Approximate values: calculated results with some random noise added.

Note on the Al<sub>Hf</sub>-F<sub>O</sub> associate in polar orthorhombic HfO<sub>2</sub> (Pca2<sub>1</sub>, No. 29): transition level above valence band (+1/0) with approximate HSE06 is about 0.2 eV.
For a system consisting of the C<sub>O</sub>-C<sub>O</sub> associate in ordered Hf<sub>0.5</sub>Zr<sub>0.5</sub>O<sub>2</sub> (Pc, No. 7, atomically ordered alloy) (remark: a level of C_O–C_O may be missing), the approximate PBE0 transition level above valence band (+4/+2) is about 2.1 eV.
For a vertical MgAl<sub>2</sub>Se<sub>4</sub>/MoSTe heterostructure of monolayers, the electron barrier from the lower sheet into the upper expected from approximate r2SCAN+rVV10 with HSE06 band edges is about -0.16 eV.
With approximate HSE06+SOC, the electron barrier from the first layer into the second for the CdSe/CdTe<sub>0.1875</sub>Se<sub>0.8125</sub> interface, coherently strained to (001)-oriented GaSb is 0.2 eV.
Applied to Cl on O's site next to Zn on Al's site in α-Al2O3 (R-3c), approximate HSE06 gives the transition level above valence band (+1/0) as about 1.1 eV.
Our approximate r²SCAN estimate of the unrelaxed work of separation for a crystalline MoAlN<sub>2</sub> gate electrode on amorphous HfO<sub>2</sub>, with 4.5 interfacial O atoms per nm² (remark: a learned potential made the glass) is 4.5 J/m².
Next is Ti migration by the interstitial mechanism in YOF (R-3m, rhombohedral, charge +2, unpaired electrons: 2) (remark: 1 of the search's elastic bands or relaxations gave no result, which could hide a lower path; r2SCAN's barrier changed by +0.44 eV from the smaller supercell to the larger, so it may not be converged in the cell's size; In r2SCAN the search met a form with two or more host atoms on other elements' sites, 3.8 eV under the path's top), where approximate r²SCAN puts the migration barrier (within the (0 0 1) plane) at 4.8 eV.
Modelling Hg0.5Zn0.5S0.3125Se0.6875/In0.9375Ga0.0625P0.9375Sb0.0625 on InP(110) with approximate HSE06+SOC, one finds that the hole barrier from the first layer into the second is -0.29 eV.
Our approximate r2SCAN+rVV10 estimate of the unrelaxed work of separation for PtS<sub>2</sub> monolayer contacted by Ta(111) (remark: the sheet didn't stay whole) is about 7.39 J/m².
We report the approximate HSE06 metastable transition level below conduction band (+1/0) for Si<sub>Sc</sub> in bixbyite O<sub>3</sub>Sc<sub>2</sub> as about 0.24 eV.
If you need the segregation energy (from the interior of GaAs) for Be in place of Al or Ga at the interface of Al0.5Ga0.5As on GaAs(001) (1.56×10¹⁴ per cm²), approximate HSE06 gives about 0.09 eV.
